Learned estimates of DFT results for possibly hypothetical materials (not first-principles results).

compound  theory  remark  work of separation [J/m²]
tetragonal YSi₂(103) on top of tetragonal Ga₂AsP(001) [zincblende (100)]  ML-r2SCAN+rVV10  this method failed a lab check  1.24